Machine-learning estimates, not calculations

crystal  functional  remark  ideal work of separation (W_sep) [J m-2]
I-42d CuGaS2(103) on P-3m1 MgCl2(0001)  ML-predicted r²SCAN+rVV10  -  0.16
Fm-3m Pd(110)/F-43m SiC(110)  ML-predicted r²SCAN+rVV10  this method failed a lab check: work of separation  3.48
P-3m1 Ag2F(01-11)/P3121 IrGe4(0001)  ML-predicted r²SCAN+rVV10  -  1.57
Pm-3n Nb3Au(110)/R-3m Ca2PI(10-14)  ML-predicted r²SCAN+rVV10  this method failed a lab check: work of separation  1.49
Pm-3m NdCd(110)/Fm-3m ScSb(100)  ML-predicted r²SCAN+rVV10  -  1.38
P63mc CdS(10-10)/P63/mmc MnTe(10-12)  ML-predicted r²SCAN+rVV10  -  0.67
P63/mmc Zr(10-11)/I-4 Ti3Ge(101)  ML-predicted r²SCAN+rVV10  -  3.56
Fm-3m Al(110)/Pnma SrTa2O6(100)  ML-predicted r²SCAN+rVV10  this method failed a lab check: work of separation  1.37
Im-3m Li(110)/P-3m1 SrMg2N2(10-11)  ML-predicted r²SCAN+rVV10  this method failed a lab check: work of separation  0.82
Im-3m K(110)/I-42d CdSnAs2(110)  ML-predicted r²SCAN+rVV10  this method failed a lab check: work of separation  1.17
C2/m MgMoO4(110)/I-42d MgSiAs2(110)  ML-predicted r²SCAN+rVV10  -  0.65
P42/mnm CoGa3(100) on P-4m2 AlInAs2(100) [zincblende (110)]  ML-predicted r²SCAN+rVV10  this method failed a lab check: work of separation  1.38